Surrogate-model predictions for materials that may not exist (not first-principles results)

| Formula | Method | Remark | Static k value |
|---|---|---|---|
| Si-Mg-O-N glass (cation ratio Si:Mg = 87:13, N/(N+O) = 0.1) | ML-DFT (r2SCAN) | a learned potential made the glass | 4.95 |
| Ge–Te–Se–S glass (44 at.% Ge, 14 at.% Te, 36 at.% Se and 6 at.% S) | ML-DFT (r2SCAN) | a learned potential made the glass | 18.5 |
| SiGaO<sub>x</sub> glass (Si:Ga = 57:43) | ML-DFT (r2SCAN) | a learned potential made the glass | 6.00 |
| amorphous La47Nb34Mo19 oxide | ML-DFT (r2SCAN) | a learned potential made the glass | 20.4 |
| SiHfLaZrO<sub>x</sub> glass (Si:Hf:La:Zr = 57:25:11:7) | ML-DFT (r2SCAN) | a learned potential made the glass | 9.3 |
| Ga–Cu–Se glass (59 at.% Ga, 25 at.% Cu and 16 at.% Se) | ML-DFT (r2SCAN) | a learned potential made the glass | 18.6 |
| Al-Si-Ba-La-O-N glass (cation ratio Al:Si:Ba:La = 39:32:19:10, N/(N+O) = 0.42) | ML-DFT (r2SCAN) | a learned potential made the glass | 11.8 |
| GeLiBO<sub>x</sub> glass (Ge:Li:B = 53:26:21) | ML-DFT (r2SCAN) | a learned potential made the glass | 6.94 |
| AlGaMgO<sub>x</sub> glass (Al:Ga:Mg = 49:32:19) | ML-DFT (r2SCAN) | a learned potential made the glass | 9.6 |
| Al-Si-Hf-Sc-O-N glass (cation ratio Al:Si:Hf:Sc = 32:30:26:12, N/(N+O) = 0.15) | ML-DFT (r2SCAN) | a learned potential made the glass | 11.3 |
| Si-W-Ti-O-N glass (cation ratio Si:W:Ti = 51:40:9, N/(N+O) = 0.2) | ML-DFT (r2SCAN) | a learned potential made the glass | 8.3 |
| Al-Sr-O-N glass (cation ratio Al:Sr = 93:7, N/(N+O) = 0.5) | ML-DFT (r2SCAN) | a learned potential made the glass | 9.8 |
| Sn–As–Te glass (60 at.% Sn, 14 at.% As and 26 at.% Te) | ML-DFT (r2SCAN) | a learned potential made the glass | 36.9 |
| amorphous In83Si10Ge7 oxide | ML-DFT (r2SCAN) | a learned potential made the glass | 14.5 |
| amorphous P69Co31 oxynitride with 44% N | ML-DFT (r2SCAN) | a learned potential made the glass | 8.1 |
| SiAlO<sub>x</sub> glass (Si:Al = 85:15) | ML-DFT (r2SCAN) | a learned potential made the glass | 4.12 |
| ZrKNbSiO<sub>x</sub> glass (Zr:K:Nb:Si = 47:27:17:9) | ML-DFT (r2SCAN) | a learned potential made the glass | 15.3 |
| amorphous Ge27In15Se58 | ML-DFT (r2SCAN) | a learned potential made the glass | 16.7 |
| AlTaHfO<sub>x</sub> glass (Al:Ta:Hf = 39:33:28) | ML-DFT (r2SCAN) | a learned potential made the glass | 14.5 |
| TaBiSiO<sub>x</sub> glass (Ta:Bi:Si = 68:22:10) | ML-DFT (r2SCAN) | a learned potential made the glass | 18.9 |
| SiBZnPO<sub>x</sub> glass (Si:B:Zn:P = 36:33:22:9) | ML-DFT (r2SCAN) | a learned potential made the glass | 5.08 |
| Ge–Te–Se glass (32 at.% Ge, 49 at.% Te and 19 at.% Se) | ML-DFT (r2SCAN) | a learned potential made the glass | 20.0 |
| Co–P–H glass (21 at.% Co, 63 at.% P and 16 at.% H, 2.378 g/cc) | ML-DFT (r2SCAN) | a learned potential made the glass | 17.7 |
| Si–P–N–H glass (13 at.% Si, 51 at.% P, 17 at.% N and 19 at.% H, 2.463 g/cc) | ML-DFT (r2SCAN) | a learned potential made the glass | 12.3 |
| tin titanium zirconium oxide glass (Ti/(Sn+Ti+Zr) = 0.19, Zr/(Sn+Ti+Zr) = 0.12) | ML-DFT (r2SCAN) | a learned potential made the glass | 16.9 |
| amorphous Co51Y25Si24 oxynitride with 39% N | ML-DFT (r2SCAN) | a learned potential made the glass | 15.0 |
| TaLaBiZrO<sub>x</sub> glass (Ta:La:Bi:Zr = 71:13:10:6) | ML-DFT (r2SCAN) | a learned potential made the glass | 20.9 |
| tin indium gallium oxide glass (Sn<sub>0.5</sub>In<sub>0.39</sub>Ga<sub>0.11</sub>O<sub>1.75</sub>) | ML-DFT (r2SCAN) | a learned potential made the glass | 15.0 |
| GeYSnO<sub>x</sub> glass (Ge:Y:Sn = 67:22:11) | ML-DFT (r2SCAN) | a learned potential made the glass | 10.5 |
| Al–Se glass (16 at.% Al and 84 at.% Se) | ML-DFT (r2SCAN) | a learned potential made the glass | 8.9 |
| Ge–Te–Se glass (31 at.% Ge, 58 at.% Te and 11 at.% Se) | ML-DFT (r2SCAN) | a learned potential made the glass | 23.4 |
| In-Ga-Sn-O glass (cation ratio In:Ga:Sn = 81:13:6) | ML-DFT (r2SCAN) | a learned potential made the glass | 15.6 |